Estimated by a model fitted to DFT

ML-predicted r2SCAN+rVV10 run on cubic ScPd3(100)/perovskite NdScO3(100) junction (remark: this method failed a lab check: work of separation) finished: W_sep = 1.82 J m⁻²
ML-predicted r2SCAN+rVV10 run on hexagonal WN(0001)/bcc W(110) junction finished: W_sep = 7.39 J m⁻²
ML-predicted r2SCAN+rVV10 run on cubic TaN(100)/tetragonal Ba2SnO4(001) junction (remark: this method failed a lab check: work of separation) finished: W_sep = 0.81 J m⁻²
ML-predicted r2SCAN+rVV10 run on C2/c Pd5B2(100) on I-4 Ti3Ge(101) finished: W_sep = 3.78 J m⁻²
ML-predicted r2SCAN+rVV10 run on orthorhombic PdGe(101)/trigonal TiS2(0001) junction (remark: this method failed a lab check: work of separation) finished: W_sep = 1 J m⁻²
ML-predicted r2SCAN+rVV10 run on V(110)/ScN(001) (rock salt structure) (remark: this method failed its lab check) finished: W_sep = 2.46 J m⁻²
ML-predicted r2SCAN+rVV10 run on hexagonal Dy(0001)/SnSe(100) [Pnma] junction (remark: this method failed a lab check: work of separation) finished: W_sep = 1.95 J m⁻²
ML-predicted r2SCAN+rVV10 run on orthorhombic Y3Ge4(001)/α-GaGeTe(0001) junction (remark: this method failed a lab check: work of separation) finished: W_sep = 0.62 J m⁻²
ML-predicted r2SCAN+rVV10 run on P63/mmc InGaO3(11-20) on Pm-3m KMgH3(110) finished: W_sep = 1.69 J m⁻²
ML-predicted r2SCAN+rVV10 run on AlB2-type YSi2(10-10)/monoclinic PaOBr3(10-1) junction (remark: this method failed a lab check: work of separation) finished: W_sep = 0.31 J m⁻²
ML-predicted r2SCAN+rVV10 run on monoclinic Ga2S3(010)/cubic ZrO2(111) junction finished: W_sep = 0.52 J m⁻²
ML-predicted r2SCAN+rVV10 run on P-6m2 MoC(10-10) on P4/nmm LaOF(001) (remark: this method failed a lab check: work of separation) finished: W_sep = 0.8 J m⁻²
ML-predicted r2SCAN+rVV10 run on Pb(001)/SrMoO3(110) (cubic perovskite structure) (remark: this method has passed no lab check, and failed one on pairs that react) finished: W_sep = 0.67 J m⁻²
ML-predicted r2SCAN+rVV10 run on orthorhombic HfSi(210)/perovskite GdScO3(110) junction (remark: this method failed a lab check: work of separation) finished: W_sep = 1.67 J m⁻²
ML-predicted r2SCAN+rVV10 run on hexagonal Tm(0001)/rhombohedral CaCN2(11-20) junction (remark: this method failed a lab check: work of separation) finished: W_sep = 1.37 J m⁻²
ML-predicted r2SCAN+rVV10 run on bcc Nb(110)/tetragonal CuGaSe2(101) junction (remark: this method failed a lab check: work of separation) finished: W_sep = 2.45 J m⁻²
ML-predicted r2SCAN+rVV10 run on cubic ScS(100)/orthorhombic Sb2Se3(101) junction (remark: this method failed a lab check: work of separation) finished: W_sep = 0.68 J m⁻²
ML-predicted r2SCAN+rVV10 run on Fm-3m Cu(100) on Fm-3m PbTe(111) (remark: this method failed a lab check: work of separation) finished: W_sep = 1.29 J m⁻²
ML-predicted r2SCAN+rVV10 run on Im-3m W(110) on Pm-3m TiRu(100) finished: W_sep = 5.35 J m⁻²
ML-predicted r2SCAN+rVV10 run on cubic FeNi3(100)/orthorhombic TiSi(110) junction finished: W_sep = 4.44 J m⁻²
ML-predicted r2SCAN+rVV10 run on P63/mcm Zr5Si3(10-10) on Pm-3m SmRh(110) finished: W_sep = 3.08 J m⁻²
ML-predicted r2SCAN+rVV10 run on AgMg(110)/In2O3(11−20) (corundum structure) (remark: this method failed a lab check: a work of adhesion's change between two substrates) finished: W_sep = 1.75 J m⁻²
ML-predicted r2SCAN+rVV10 run on P63/mmc Ru(0001) on I-42m V3S(110) finished: W_sep = 4.38 J m⁻²
ML-predicted r2SCAN+rVV10 run on P21/c La2Si2O7(011) on P21/c TaON(100) finished: W_sep = 0.86 J m⁻²
ML-predicted r2SCAN+rVV10 run on orthorhombic NiGe(011)/bcc Ta(100) junction finished: W_sep = 3.97 J m⁻²
ML-predicted r2SCAN+rVV10 run on trigonal Li2CeP2(10-11)/cubic BaO(100) junction finished: W_sep = 0.94 J m⁻²
ML-predicted r2SCAN+rVV10 run on Pbcn V2C(010) on P-6m2 LiPd(0001) finished: W_sep = 3.54 J m⁻²
ML-predicted r2SCAN+rVV10 run on Au(111)/VC(110) (rock salt structure) (remark: this method has passed no lab check, and failed one on pairs that react) finished: W_sep = 2.66 J m⁻²
ML-predicted r2SCAN+rVV10 run on cubic RuAl(100)/orthorhombic FeAl3Si2(001) junction finished: W_sep = 6.26 J m⁻²
ML-predicted r2SCAN+rVV10 run on Pm-3m Sr3BiN(110) on Pca21 ZrO2(110) finished: W_sep = 1.58 J m⁻²
ML-predicted r2SCAN+rVV10 run on Pb(001) on Sr-ended SrZrO3(101) (orthorhombic perovskite structure) (remark: this method failed a lab check: a work of adhesion's change between two substrates) finished: W_sep = 0.6 J m⁻²
ML-predicted r2SCAN+rVV10 run on hexagonal BN(0001)/α-Mg3Sb2(0001) junction finished: W_sep = 0.31 J m⁻²